Machine-learning estimates, not calculations

tetragonal YSi₂(101) deposited on rhombohedral MoB₂(011̄2) | estimated r²SCAN+rVV10 | interface separation energy: 2.75 J/m^2
cubic YPd₃(100) deposited on 1:2 ordered perovskite Ba₃MgNb₂O₉(011̄1) | estimated r²SCAN+rVV10 (remark: this method failed a lab check: work of separation) | interface separation energy: 2.46 J/m^2
Sr(001)/KMgF₃(110) (cubic perovskite structure) | estimated r²SCAN+rVV10 (remark: this method failed a lab check: a work of adhesion's change between two substrates) | work of interfacial separation per unit area: 0.5 J/m^2
Pm-3m ScRh3(110) on I-42d CuGaS2(103) | estimated r²SCAN+rVV10 (remark: this method failed a lab check: work of separation) | interface separation energy: 2.53 J/m^2